Learned estimates of DFT results for materials that may not exist:

Formula & Symmetry & Case & Method & Remark & Result \\
\hline
BaCu(SeO3)2 & Pmn21 & - & ML-r2SCAN & - & bulk modulus K 45.3 GPa \\
Rh$_{2}$Se$_{3}$ & P-3m1 & - & ML-r2SCAN & - & heat of formation -0.45 eV/atom \\
RbTaV$_{2}$O$_{8}$(100) surface & Pnma & from the bulk band edges & ML-HSE06 & - & ionization energy 8.70 eV \\
PtS (platinum monosulfide) & R-3m & (0001) slab & ML-LDA & - & electron work function 5.66 eV \\
ScTiLi4 & F-43m & (100) surface & ML-r2SCAN & - & electron work function 3.03 eV \\
LiTi$_{2}$O$_{4}$(100) surface & Fd-3m & - & ML-RPBE & - & E$_{ads}$(O) from RPBE -1.09 eV \\
Ag$_{2}$MnSnSe$_{4}$ & I-42m & - & ML-r2SCAN & - & estimated energy band gap 0.38 eV \\
Ag2BiXeF11 & C2/c & - & ML-r2SCAN & - & bulk modulus K 30.2 GPa \\
C$_{13}$H$_{10}$BrN$_{3}$ & P2$_{1}$ & at 300 K & ML-r2SCAN & - & lattice thermal conductivity without isotope scattering 1.31 W/(m K) \\
Sn$_{2}$TeS$_{6}$ & P-31m & - & ML-r2SCAN+rVV10 & - & hole mass 0.86 mₑ \\
LaAmCoN$_{3}$ & Immm & - & ML-r2SCAN & - & modulus of elasticity in shear 84 GPa \\
TiO$_{2}$(N$_{2}$O$_{4}$) & P-1 & - & ML-r2SCAN+U & - & estimated energy band gap 2.53 eV \\
amorphous (SiO$_{2}$)$_{0.911}$(Al$_{2}$O$_{3}$)$_{0.047}$(ZrO$_{2}$)$_{0.042}$ & - & - & ML-r2SCAN & a learned potential made the glass & ε$_{s}$ 4.21 \\
amorphous Hf59Ge29Zr12 oxide & - & - & ML-r2SCAN+rVV10 & a learned potential made the glass & formation energy -3.13 eV/atom \\
HfAs$_{2}$O$_{6}$F$_{2}$ & P-3m1 & - & ML-r2SCAN and r2SCAN+rVV10 & - & static ε$_{r}$ 7.8 \\
SiC(110) (F-43m)/Cs$_{2}$P$_{3}$(001) & - & - & ML-r2SCAN+rVV10 with HSE06 band edges & - & ΔE$_{v}$ (SiC relative to Cs$_{2}$P$_{3}$) -1.55 eV \\
BeZn3Cd2Te4O2 & P6422 & - & ML-HSE06 & - & estimated energy band gap 1.32 eV \\
largely disordered PbZn/amorphous ZrO$_{2}$ interface, with 2 O/nm² at the interface & - & - & ML-r2SCAN & a learned potential made the glass; this method failed a lab check & effective work function 4.28 eV \\
amorphous (Al$_{2}$O$_{3}$)$_{0.427}$(MgO)$_{0.473}$(P$_{2}$O$_{5}$)$_{0.099}$ & - & - & ML-r2SCAN & a learned potential made the glass & ε$_{s}$ 7.9 \\
SnWO$_{4}$(110)/Nb$_{2}$O$_{5}$(001) & - & - & ML-r2SCAN+rVV10 with HSE06 band edges & - & ΔE$_{v}$ (SnWO$_{4}$ relative to Nb$_{2}$O$_{5}$) 2.12 eV \\
Ta35ReN18 & Cm & (100) surface & ML-r2SCAN & - & specific surface energy 3.09 J/m2 \\
Al$_{2}$TiO$_{5}$ (aluminium titanate) & Pbam & - & ML-r2SCAN & without LO-TO splitting & highest phonon wavenumber at q = 0 (without LO–TO splitting) 886 cm⁻¹ \\
Nb$_{3}$Mn$_{8}$Ir(11-20) surface & P3m1 & - & ML-r2SCAN+rVV10 & - & specific surface energy 2.51 J/m2 \\
C2/m MgV2O6(001) on P42/mnm MnF2(100) & - & - & ML-r2SCAN+rVV10 & this method failed a lab check & separation work 0.73 J/m2 \\
AcMnAsO$_{6}$ & C2 & - & ML-r2SCAN+rVV10 & - & bulk modulus K 161 GPa \\
Sb$_{3}$Se$_{4}$(100) surface & P-4 & - & an ML model of the study of adsorption in HSE06 (starting from r2SCAN's structures) & - & hydrogen adsorption energy calculated with the HSE06 hybrid functional 0.14 eV \\
Ti$_{4}$SnPN$_{2}$ & P-6m2 & - & ML-r2SCAN & - & estimated energy band gap 0.00 eV \\
amorphous (Ta$_{2}$O$_{5}$)$_{0.653}$(SrO)$_{0.281}$(HfO$_{2}$)$_{0.066}$ & - & - & ML-r2SCAN+rVV10 & a learned potential made the glass & ρ 7.29 g/cm³ \\
Ca$_{3}$Si$_{8}$Ge$_{14}$ & P2$_{1}$/c & - & ML-r2SCAN & - & ε$_{∞}$ 15.1 \\
FeIn$_{2}$P$_{4}$ & Cm & - & ML-r2SCAN+rVV10 & - & estimated energy band gap 0.00 eV \\
CdC$_{5}$OBrH$_{5}$Cl$_{2}$ & C2/c & - & ML-r2SCAN+rVV10 & without LO-TO splitting & highest phonon wavenumber at q = 0 (without LO–TO splitting) 3255 cm⁻¹ \\
Fr$_{4}$Pa$_{2}$Be$_{2}$Se$_{9}$ & Pbam & - & ML-r2SCAN+rVV10 & - & modulus of elasticity in shear 14.4 GPa \\